# Approximate values from a learned model for known or invented materials (not calculations)

Zn8O7Se (F-43m) by ML-r2SCAN+rVV10 and r2SCAN → absolute value of the hydrostatic piezoelectric charge coefficient 0.0 pC/N